Surrogate-model predictions

Calculations on cubic Ar(110) on a rhombohedral GeSb2Te4(0001) substrate with surrogate r2SCAN+rVV10 yield a work of separation W_sep of 0.13 J/m². With surrogate r2SCAN+rVV10, we obtain for hexagonal Zr5Al3C(0001) on a rhombohedral RbSmSe2(0001) substrate (remark: this method failed a lab check: work of separation) a work of separation W_sep of 0.57 J/m². With surrogate r2SCAN+rVV10, we obtain for tetragonal ZnSnP2(110) on a cubic SiGe(110) substrate a work of separation W_sep of 2.53 J/m². With surrogate r2SCAN+rVV10, we obtain for hexagonal Mg(0001) on a cubic ZnAl2O4(111) substrate (remark: this method failed a lab check: work of separation) a work of separation W_sep of 2.28 J/m². With surrogate r2SCAN+rVV10, we obtain for L12 Ni3Si(100) on a cubic NaBr(100) substrate (remark: this method failed a lab check: work of separation) a work of separation W_sep of 0.63 J/m². With surrogate r2SCAN+rVV10, we obtain for Pnma Co2Si(100) on C2/m NbSb2(20-1) a work of separation W_sep of 3.43 J/m². With surrogate r2SCAN+rVV10, we obtain for tetragonal NbP(001) on an orthorhombic Ge2ON2(110) substrate (remark: this method failed a lab check: work of separation) a work of separation W_sep of 3.09 J/m². With surrogate r2SCAN+rVV10, we obtain for Im-3m Mo(111) on Cmcm TaB(010) a work of separation W_sep of 5.44 J/m². With surrogate r2SCAN+rVV10, we obtain for Heusler Co2FeSi(100) on a CsCl-type HoHg(100) substrate a work of separation W_sep of 3.6 J/m². With surrogate r2SCAN+rVV10, we obtain for trigonal Ag2BaS2(0001) on a trigonal AgScSe2(10-10) substrate a work of separation W_sep of 0.56 J/m². With surrogate r2SCAN+rVV10, we obtain for Au(001) on Si-ended Mo3Si(110) (A15 structure) (remark: this method has passed no lab check, and failed one on pairs that react) a work of separation W_sep of 2.62 J/m². With surrogate r2SCAN+rVV10, we obtain for B2 HoMg(100) on a tetragonal TaO2(110) substrate a work of separation W_sep of 3.13 J/m². With surrogate r2SCAN+rVV10, we obtain for the B-terminated VB2(0001) (aluminium diboride structure)/TiAl(101) interface (remark: this method has passed no lab check, and failed one on pairs that react) a work of separation W_sep of 4.87 J/m². With surrogate r2SCAN+rVV10, we obtain for tetragonal ZrAl3(001) on an orthorhombic YGe(001) substrate a work of separation W_sep of 1.93 J/m². Calculations on SiC(110) (F-43m) on a cubic PbS(110) substrate with surrogate r2SCAN+rVV10 yield a work of separation W_sep of 1.89 J/m². With surrogate r2SCAN+rVV10, we obtain for P63/mmc Ti3SiC2(10-12) on Im-3m Mo(110) a work of separation W_sep of 4.62 J/m².